Formula  Theory  Remark  avg. bond length [angstrom]
amorphous Fe83Si17 oxide  ML-r2SCAN+rVV10  a learned potential made the glass  1.955
a-AlSiTeS (atomic ratio Al:Si:Te:S = 10:7:57:26)  ML-r2SCAN+rVV10  a learned potential made the glass  2.514
amorphous As33Sn9Se58  ML-r2SCAN+rVV10  a learned potential made the glass  2.493
a-Sn₁₇.₂Si₁₁.₃In₅.₈O₆₅.₇  ML-r2SCAN+rVV10  a learned potential made the glass  1.963
amorphous Ti67Ir33 oxide  ML-r2SCAN+rVV10  a learned potential made the glass  1.989
a-In₁₄.₇Sn₉.₉P₉.₆O₆₅.₈  ML-r2SCAN+rVV10  a learned potential made the glass  1.999
a-SnGeTeSe (atomic ratio Sn:Ge:Te:Se = 28:13:28:31)  ML-r2SCAN+rVV10  a learned potential made the glass  2.724
a-Si₂₀.₇Zr₉.₅B₃.₇O₆₆  ML-r2SCAN+rVV10  a learned potential made the glass  1.762
a-GaGeSe (atomic ratio Ga:Ge:Se = 29:36:35)  ML-r2SCAN+rVV10  a learned potential made the glass  2.472
a-AsS (atomic ratio As:S = 31:69)  ML-r2SCAN+rVV10  a learned potential made the glass  2.239
a-InGeTe₈  ML-r2SCAN+rVV10  a learned potential made the glass  2.804
amorphous Zn47In41As12 oxide  ML-r2SCAN+rVV10  a learned potential made the glass  2.045